These calculated values have been blurred a little, so none is exact.

For N on O's site next to Nb on Hf's site in monoclinic HfO2 (P21/c), approximate HSE06 gives the metastable donor level (+1/0) below Ec as about 4.80 eV.
System: O incorporated on the As sublattice complexed with Te incorporated on the As sublattice in ZB GaAs (remark: the host may rearrange around O_As–Te_As(0)); functional: approximate HSE06; metastable donor level (+1/0) below Ec: 1.9 eV.
We report the approximate HSE06 metastable transition level (-3/-4) below Ec for a vacant Al site complexed with the H interstitial in theta-Al₂O₃ (remark: v_Al–H_i(-4) may not be converged) as about 2.25 eV.
For Si incorporated on the Sc sublattice complexed with Si incorporated on the Sc sublattice in cubic Sc₂O₃ (Ia3̄, #206), we find the approximate HSE06 metastable double acceptor level (-1/-2) below Ec to be about 0.2 eV.
With approximate HSE06, the metastable acceptor level (0/-1) below Ec for Si on Sc's site next to a vacancy of O in cubic Sc2O3 (Ia-3) is about 1.0 eV.
The value we adopt for the approximate HSE06 metastable double donor level (+2/+1) below Ec of Te incorporated on the P sublattice complexed with a vacant P site in zinc-blende GaP (remark: Te_P–v_P can rearrange into a lower defect) is 1.39 eV.
In the approximate HSE06 description of Hf incorporated on the Zr sublattice complexed with Mg incorporated on the Zr sublattice in monoclinic ZrO₂, the metastable acceptor level (0/-1) below Ec is about 3.54 eV.
The entry for C on N's site next to interstitial O in β-Si3N4 (P63/m) (remark: the host may rearrange around C_N–O_i(-3)) records the approximate HSE06 metastable triple acceptor level (-2/-3) below Ec as about 2.49 eV.
For the metastable donor level (+1/0) below Ec of As incorporated on the Si sublattice complexed with P incorporated on the Si sublattice in 4H-SiC (P6₃mc, #186), approximate HSE06 yields about 0.48 eV.
For a system consisting of Y incorporated on the Hf sublattice complexed with the Li interstitial in m-HfO₂, the approximate HSE06 metastable acceptor level (0/-1) below Ec is 0.5 eV.
Next is C incorporated on the O sublattice complexed with Ti incorporated on the Zr sublattice in monoclinic ZrO₂ (P2₁/c, #14), where approximate HSE06 puts the metastable transition level (+5/+4) below Ec at 3.43 eV.
For reference, the approximate HSE06 metastable donor level (+1/0) below Ec for interstitial O in HfO2 (Pca21) is about 5.49 eV.
The entry for N incorporated on the O sublattice complexed with Si incorporated on the Ga sublattice in β-Ga₂O₃ (remark: N_O–Si_Ga(+5) is lower with its parts further apart; N_O–Si_Ga(+5) has rearranged away from the named sites; the host may rearrange around N_O–Si_Ga(+5); N_O–Si_Ga(+5) may not be converged) records the approximate HSE06 metastable transition level (+5/+4) below Ec as about 3.17 eV.
Density functional theory with approximate HSE06 puts the metastable acceptor level (0/-1) below Ec for the H interstitial in zinc-blende GaSb (F4̄3m, #216) (remark: the host may rearrange around H_i(-1)) at about 0.92 eV.
The metastable acceptor level (0/-1) below Ec for N incorporated on the O sublattice complexed with a vacant Ga site in monoclinic Ga₂O₃ (remark: N_O–v_Ga can rearrange into a lower defect), according to approximate HSE06, is about 1.62 eV.
